NH4(HF)3F [R3c]
functional: ML-r2SCAN meta-GGA
electronic permittivity by r2SCAN: 1.87

monoclinic Ag2 Hf1 O5 Ti1 [Pm]
functional: ML-r2SCAN meta-GGA
electronic permittivity by r2SCAN: 5.48